However they are worded, all statements below give machine-learned estimates of the named method's results, not calculations or measurements. Some random noise has been added.

According to ML-r²SCAN, the interfacial work of separation for an interface holding phosphorus at a coverage of 0.81 ML between Cr(110) and Pb-terminated PbTiO3(100) (tetragonal perovskite type) (remark: not checked against measurements) equals 0.30 J/m².
Method: ML-r²SCAN; property: energy of segregation (dopant at the optimal interface site minus dopant in the semiconductor); structure: the Ta_i defect placed at the W5Si3-on-Si(111) interface (remark: an idealized interface); value: -3.0 eV.
Entry for the C-Nb pair (C_i–Nb_i) in zinc blende ZnTe: ML-HSE pair binding energy (neutral pair from neutral constituents, energy cost of separating the pair) = 4.1 eV.
The binding energy of the complex (neutral defects, > 0 is attractive) obtained with ML-HSE for the (Ag(In) + Cᵢ) complex in bixbyite indium sesquioxide is 2.14 eV.
For the Cu(111)/ZrC(001) (rock salt type) junction incorporating an amount of nitrogen equivalent to 0.58 ML (remark: not checked against measurements), the separation energy per unit area (after relaxation, impurity kept on the side that minimizes the energy) at the ML-r²SCAN level of theory is about 1.09 J/m².
Evaluating the relaxed work of separation for TiAl(101) on NiSi2(111) (fluorite type) with an amount of carbon equivalent to 1/4 ML where the two meet (remark: this method has passed no lab check, and failed one on pairs that react) with ML-r²SCAN+rVV10 gives 2.8 J/m².
Modelling a layer of RuAl(110) on a substrate of TiC(001) (rock salt type) with 9.4 hydrogen atoms per square nanometre sandwiched between them (remark: this method has passed no lab check, and failed one on pairs that react) with ML-r²SCAN+rVV10, one finds that the relaxed adhesion energy (work per area to split the interface, minimized over which surface keeps the impurity) is 1.53 J/m².
The ML-r²SCAN data give the relaxed work of separation (cost per unit area of detaching the film, with the impurity on the more favourable face) for TiAl(101)/ZrO2(210) (polar orthorhombic hafnia structure) with 12.1 atoms of oxygen per square nanometre between film and substrate (remark: not checked against measurements) as 1.0 J/m².
ML-r²SCAN predicts the impurity-modified work of separation for the La(111)/TiN(001) (rock salt type) junction incorporating phosphorus at a coverage of 0.50 ML (remark: not checked against measurements) to be about 0.8 J/m².
The ML-HSE number for the association energy (neutral pair from neutral constituents, energy released on pairing) of Cr on Si's site next to S on Si's site in diamond cubic Si (Fd-3m) is about 2.1 eV.
Our ML-r²SCAN estimate of the segregation energy (dopant energy at the best interface site minus that inside the semiconductor) for substitutional boron on the Si site at the interface of Co on Si(100) (remark: an idealized interface) is -1.4 eV.
We consider NiAl(110) on MgF2(110) (rutile type) with 2/3 ML of oxygen where the two meet (remark: not checked against measurements), for which the ML-r²SCAN interfacial work of separation (both surfaces relaxed, impurity retained by the one that binds it more strongly) is 0.3 J/m².
For Pt(111)/TiSi-terminated Ti5Si3(0001) (Mn5Si3 type) with carbon at 6.3 atoms per nm² between film and substrate (remark: not checked against measurements), the relaxed separation work (lower of the values for leaving the impurity on the film or on the substrate) at the ML-r²SCAN level of theory is about 2.6 J/m².
Applied to TiO2(110) (rutile structure) coated with Ni(001), with chlorine at a coverage of 0.38 ML at the boundary (remark: this method failed a lab check: a work of adhesion's change between two substrates), ML-r²SCAN+rVV10 gives the work of separation after relaxation as 0.2 J/m².
The ML-r²SCAN functional places the relaxed separation energy per unit area for the Pd(001)/ZrO2(101) (tetragonal zirconia structure) interface after the addition of boron at 1 monolayer coverage (remark: not checked against measurements) at 1.05 J/m².
Turning to the complex formed by strontium on a lattice site and silver on a lattice site in Si-I, the ML-HSE pairing energy (positive means attraction) for neutral defects amounts to 1.7 eV.
For an added sulfur atom on top of the layer with an extra gold atom on the monolayer as its nearest neighbour in WS2 monolayer, ML-HSE gives the binding energy (cost of moving the two defects far apart, all species neutral) as 2.19 eV.
